AuY10P5Te4 (P4/mmm, #123) by ML-DFT (r2SCAN) → shear modulus G 45.3 GPa
Sn0.48In0.44Si0.08Ox glass by ML-r2SCAN+rVV10 (remark: a learned potential made the glass) → formation energy per atom (E_form) -1.86 eV/atom
Mn3Sb2S6 (Pnma, #62), Sb-site vacancy by ML-DD-RSH-CAM (remark: further charges may be stable) → (0/-) charge transition level above the VBM 0.38 eV
Si–Sb–Te glass (18 at.% Si, 10 at.% Sb and 72 at.% Te) by an ML model of a learned potential → mass per unit volume 4.99 g/cc
Al11Zn4Ge4BN20 (P1, #1) by ML-DFT (r2SCAN) (remark: without LO-TO splitting) → ω_max(Γ) 854 cm⁻¹
Ca4Ta2O9 (P21/c), Mg on Ca's site, in the growth that favours it most by ML-r2SCAN with HSE06 band edges (remark: further charges may be stable) → formation energy (E_F = E_g/2) 0.43 eV
(001) NiCaO3 surface (Cmcm, #63), from the bulk band edges by ML-r2SCAN+rVV10 → ionization energy 5.57 eV
a-HfSiO4/Mo3Nb interface, interfacial oxygen 4.5 nm⁻² by ML-DFT (r2SCAN) (remark: a learned potential made the glass; this method failed a lab check) → effective gate work function φ_m,eff 4.44 eV